Learned estimates of DFT results for known or invented materials (not first-principles results):

compound & theory & remark & static dielectric constant \\
\hline
melt-quenched amorphous Ta$_2$O$_5$-TiO$_2$-GeO$_2$-SrO (molar ratio 39.9:33.6:16.8:9.8) & ML-r²SCAN & a learned potential made the glass & 18 \\
amorphous Zn64Al16Sn10Si10 oxide & ML-r²SCAN & a learned potential made the glass & 11 \\
melt-quenched amorphous Hf$_{0.74}$Si$_{0.18}$Lu$_{0.08}$O$_{1.65}$N$_{0.2}$ & ML-r²SCAN & a learned potential made the glass & 16 \\
melt-quenched amorphous Se$_{40}$As$_{28}$Ag$_{24}$Ga$_8$ & ML-r²SCAN & a learned potential made the glass & 20 \\